# Values estimated by a neural network for real and hypothetical materials

Formula  Functional  Remark  Electron barrier [eV]
a-Sr₀.₅Ta₀.₅O₁.₅N₀.₁₇/1L tungsten diselenide stack  ML-r2SCAN with hybrid band edges  a learned potential made the glass; this method failed a lab check  2.3
a-B₀.₆Y₀.₄O₁.₅/gallium nitride stack  ML-r2SCAN with hybrid band edges  a learned potential made the glass; this method failed a lab check  3.0